Crystal & Symmetry & Functional & Result \\
\hline
MgZnNi$_{4}$O$_{8}$ & P1, #1 & ML-r2SCAN+U shifted to the HSE06 gap & lowest photon energy with direct absorption coefficient α$_{dir}$ ≥ 10 μm⁻¹ 2.5 eV \\
KRb3Ag4Se16 & P-4b2 & ML-r2SCAN+rVV10 shifted to the HSE06 gap & lowest photon energy with direct absorption coefficient α$_{dir}$ ≥ 10 μm⁻¹ 2.2 eV \\
Pa$_{2}$Fe$_{2}$CoSb$_{2}$Ir$_{7}$ & Amm2, #38 & ML-r²SCAN & ρ$_{0λ}$ product 28 ×10⁻¹⁶ Ω m² \\
TlNa2Se2 & I-4m2 & ML-r²SCAN & Ranganathan–Ostoja-Starzewski anisotropy index 0.8 \\